These calculated values have been blurred a little, so none is exact

monoclinic HfO₂, indium-on-hafnium substitution paired with a lanthanum-on-hafnium substitution by approximate DFT-HSE06 (remark: the host may rearrange around In_Hf–La_Hf(0)) → E_bind (> 0 is attractive) for neutral defects 0.82 eV
beta-Ga2O3 (C2/m), Sn on Ga's site next to a vacancy of O by approximate DFT-HSE06 (remark: Sn_Ga–v_O(+3) has rearranged away from the named sites) → E_bind (> 0 is attractive) for Fermi level in the middle of the gap -0.35 eV
θ-Al₂O₃ (C2/m, no. 12), phosphorus diffusing interstitially, q=+5 by approximate DFT-r2SCAN (remark: r2SCAN's barrier changed by +0.41 eV from the smaller supercell to the larger, so it may not be converged in the cell's size; In r2SCAN a form with the displaced host atom further from the guest, or the host further rearranged, lies up to 0.6 eV below the lowest compact form) → Em along [0 1 0] 2.95 eV
diamond cubic Si (Fd3̄m, no. 227), boron–vacancy pair by approximate DFT-HSE06 (remark: the host may rearrange around v_Si(-2)) → E_bind (> 0 is attractive) for Fermi level at the conduction band minimum -0.44 eV
β-Si₃N₄ (P6₃/m, no. 176), oxygen diffusing interstitially, q=-2 by approximate DFT-HSE06 → Em along [0 0 1] 0.78 eV
rhombohedral YOF (R3̄m, no. 166), sodium diffusing interstitially, q=+1 by approximate DFT-r2SCAN → 2D migration barrier in the (0 0 1) plane 3.5 eV
zircon-type ZrSiO₄ (I4₁/amd, no. 141), boron diffusing interstitially, q=-1 by approximate DFT-r2SCAN → 3D migration barrier 1.4 eV
wurtzite GaN (P6₃mc, no. 186), germanium-on-gallium substitution paired with a germanium-on-gallium substitution by approximate DFT-HSE06 → E_bind (> 0 is attractive) for Ge_Ga⁺ + Ge_Ga⁺ -> (Ge_Ga–Ge_Ga)²⁺ -1.12 eV
tetragonal SrTiO₃, strontium divacancy by approximate DFT-HSE06 (remark: sensitive to the host's soft mode; the perfect host can distort, which the reference lacks; v_Sr–v_Sr(-4) may not be converged) → E_bind (> 0 is attractive) for Fermi level at the conduction band minimum -0.51 eV
sinoite (Si₂N₂O), aluminum-on-silicon substitution paired with an oxygen antisite on the nitrogen site by approximate DFT-HSE06 → (+/0) CTL above the VBM 0.06 eV
α-quartz SiO2 (P3221), P on Si's site next to a vacancy of Si by approximate DFT-HSE06 (remark: P_Si–v_Si(+1) may not be converged) → E_bind (> 0 is attractive) for P_Si⁺ + V_Si⁰ -> (P_Si–V_Si)⁺ 0.91 eV
ordered Hf₀.₅Zr₀.₅O₂ (Pc, no. 7), nitrogen-on-oxygen substitution paired with a silicon-on-hafnium substitution, compositionally ordered alloy by approximate DFT-HSE06 → (3+/2+) CTL above the VBM 2.64 eV